Crystal & Symmetry & Case & Method & Remark & Result \\
\hline
amorphous As53Y37Al10 oxynitride with 10% N & - & - & ML-r2SCAN & a learned potential made the glass & formation energy -2.6 eV atom⁻¹ \\
Ir (111)–1L-SnSe interface & - & - & ML-r2SCAN+rVV10 with HSE06 band edges & this method failed a lab check & n-type SBH 0.8 eV \\
NaTi2CdSbO7 & P-42c & - & ML-r2SCAN & - & estimated E_gap 2.2 eV \\
SrO & Fm-3m & Li on Sr's site & ML-r2SCAN with HSE06 band edges & further charges may be stable & transition level ε(0/−1) measured from the VBM 0.9 eV \\
GaW2Ni9 & No. 166 & - & ML-r2SCAN & - & formation energy -0.1 eV atom⁻¹ \\
3C-SiC (001) contacted by Rh2P & - & - & ML-r2SCAN with HSE06 band edges & this method failed a lab check & n-type SBH 0.6 eV \\
hafnium pyroarsenate & No. 15 & - & ML-r2SCAN & - & effective mass of holes 5 m₀ \\
CsK2BiCl6 & No. 146 & - & ML-r2SCAN+rVV10 & - & average electron effective mass 2.6 m₀ \\